Surrogate-model predictions

baddeleyite-type HfO2, first-neighbour pair formed by interstitial N and the Sn-on-Hf substitution; ML-predicted HSE06 (remark: shallow levels aren't counted); transition level above valence band (+1/-1): 2.56 eV